Approximate values from a learned model (not simulated directly):

Al12 C12 Mg1 [P-6m2] by ML-DFT-r2SCAN -> formation energy 0.0 eV/atom